Estimates from a network trained on simulations for real and hypothetical materials (not simulated directly):

Ag$_{3}$NbTe$_{4}$ [Fm$\bar{3}$m] | ML-r²SCAN+rVV10 | hole mass 0.5 m_e
AgClHgSe [Pmma] | ML-r²SCAN+rVV10 | electron effective mass 0.3 electron masses
FeTe2 [Pnnm], N on Te's site | ML-r²SCAN with HSE06 band edges (remark: further charges may be stable) | transition level above valence band (0/-1) 0.6 eV
Rb2TiO3 [Cmce], Ti and O on each other's sites, charge: 0 | ML-r²SCAN+U | energy to exchange two nearby atoms 8.7 eV
Ru [P63/mmc], dilute Al solute | ML-DFT-r2SCAN | heat of solution from its element -0.6 eV
AgAlS$_{4}$Zn$_{2}$ [I$\bar{4}$2m], sulfur-site selenium (Se$_{\mathrm{S}}$) | ML-r²SCAN with HSE06 band edges (remark: further charges may be stable) | transition level above valence band (0/-1) 3.3 eV
amorphous B46Al30Ca24 oxynitride with 48% N | ML-r²SCAN+rVV10 (remark: a learned potential made the glass) | formation energy -2.1 eV/atom
CdGeS$_{3}$ [P2$_{1}$/m], (11$\bar{2}$)-oriented surface | ML-r²SCAN+rVV10 | ionization energy 6.3 eV